# Properties predicted by machine learning for materials that may not exist

| formula | space group | system | theory | remark | E(0/−1) - E_VBM [eV] |
|---|---|---|---|---|---|
| AgScP2Se6 | P-31c | N-for-Se substitution | ML-HSE06 | further charges may be stable | 0.3 |
| V2O5 | Pmmn | Si-for-vanadium substitution | ML-HSE06 | further charges may be stable | 2.0 |
| Cr11Si24Te | F222 | interstitial H | ML-HSE06 | further charges may be stable | 1.0 |
| ZnO | P6_3mc | Cl-for-O substitution | ML-r²SCAN with HSE06 band edges | further charges may be stable | 3.1 |
| LuNbO4 | P63/mmc | Ti on Nb's site | ML-HSE06 | further charges may be stable | 0.9 |
| InBAs2 | I-42d | B vacancy | ML-r²SCAN+rVV10 with HSE06 band edges | further charges may be stable | 0.3 |
| Lu2ZrS5 | Cmcm | Lu self-interstitial | ML-r²SCAN with HSE06 band edges | further charges may be stable | 2.8 |
| GeSe | P213 | Se vacancy | ML-r²SCAN with HSE06 band edges | further charges may be stable | 0.9 |
| Ag2ZnGeSe2Ga2 | C2 | Cd-for-Ga substitution | ML-r²SCAN with HSE06 band edges | further charges may be stable | 0.0 |
| Sr3Al2As4 | C2/c | Mg on Al's site | ML-r²SCAN+rVV10 with HSE06 band edges | further charges may be stable | 0.0 |
| Cu3TaTe4 | P-43m | Ti-for-Ta substitution | ML-r²SCAN+rVV10 with HSE06 band edges | further charges may be stable | 0.1 |
| CaAl4S7 | Pmn2_1 | Fe-for-Ca substitution | ML-r²SCAN with HSE06 band edges | further charges may be stable | 3.3 |